Output of a DFT surrogate for known or invented materials (not first-principles results)

* Sr$_2$Zn$_3$InAl$_4$(001) surface in No. 115: an ML model of the study of adsorption in HSE06+D4 (starting from r²SCAN+rVV10's structures) adsorption energy of H by HSE06+D4 -0.44 eV
* GaAlO3 in Cc, Mg on Ga's site: ML-r²SCAN with HSE06 band edges (remark: further charges may be stable) transition level above valence band (0/-1) 2.01 eV
* Cu$_2$HfSe$_2$S in No. 12, aluminum substituting for copper, under the most favorable growth conditions for the defect: ML-r²SCAN+rVV10 with HSE06 band edges (remark: further charges may be stable) formation energy with Fermi level in mid gap 2.16 eV
* Al(110)/1L GaS junction: ML-r²SCAN+rVV10 with HSE06 band edges (remark: this method failed a lab check) electron barrier 0.48 eV
* cubic cadmium indium sulfide: ML-r²SCAN+rVV10 estimated band gap 1.71 eV
* LaBiMgSiO$_6$ in No. 4: ML-r2SCAN hole mass 2.54 m_e
* MnTiO in No. 129: ML-r2SCAN plasma frequency 3.21 eV
* Ra3GeO in Pnma, (100) surface, from the bulk band edges: ML-HSE06 ionization energy 1.85 eV
* Y2Rh2In in C2/c: ML-PBEsol + spin-orbit coupling phonon-limited resistivity at 300 K 79 μΩ cm
* Ibam Ba2ZnAs2(110) on Fm-3m RbBr(100): ML-r²SCAN+rVV10 with HSE06 band edges valence offset (film less substrate) 4.04 eV
* Cr$_4$Rh$_4$Ir$_5$ in No. 87: ML-r2SCAN plasma frequency 3.66 eV
* Li$_7$Y$_3$Ga$_7$Ge$_4$Pb$_2$ in No. 156: ML-r2SCAN shear modulus 43.1 GPa
* AgLiAl$_2$Te$_4$ in No. 121: ML-r2SCAN (remark: without LO-TO splitting) highest zone-center phonon frequency 371 cm-1
* CdAs$_2$O$_4$ in No. 135, temperature: 300: ML-r2SCAN mean lattice thermal conductivity with one isotope of each element at 300 K by the Boltzmann equation in r2SCAN 2.46 W/(m K)
* Tb$_{10}$Y$_2$CN$_7$ in No. 8: ML-r2SCAN (remark: 4f levels left out) estimated band gap 0.00 eV
* Rb5Y2Zn2Br8F6 in Cc: ML-r²SCAN+rVV10 mean electron effective mass 0.95 m_e
* MgTi$_4$Co$_5$ in No. 123: ML-r2SCAN (remark: without LO-TO splitting) highest zone-center phonon frequency 333 cm-1
* amorphous Se76Sc24 oxynitride with 18% N: ML-r2SCAN (remark: a learned potential made the glass) estimated gap with tail states 2.64 eV
* glassy Al$_2$O$_3$-B$_2$O$_3$-HfO$_2$ (molar ratio 55:25.2:19.8): ML-r2SCAN (remark: a learned potential made the glass) static dielectric constant 8.2
* Cd$_{0.3125}$Mg$_{0.6875}$S$_{0.5625}$Te$_{0.4375}$/InAs$_{1-x}$P$_x$ (x = 0.5) heterostructure, coherently strained to (001)-oriented GaSb: ML-HSE06 + spin-orbit coupling (remark: this method failed a lab check) hole barrier from the first layer into the second -0.65 eV
* YSiO$_2$N(010) surface in No. 63: ML-r2SCAN adsorption energy of CH3 by r2SCAN 1.16 eV
* TiN(100)/1L WSi$_2$N$_4$ junction: ML-r²SCAN+rVV10 with HSE06 band edges (remark: this method failed a lab check) electron barrier 0.08 eV
* Co7Ga3C2 in Fm-3m: ML-r2SCAN estimated band gap 0.00 eV
* Sr$_{15}$Hf$_3$Ti$_{10}$Sn$_2$Te$_{45}$ in No. 2: ML-r2SCAN electronic permittivity 11.5